Ba3GeW2 (No. 10) by ML-r²SCAN -> predicted band gap 0.0 eV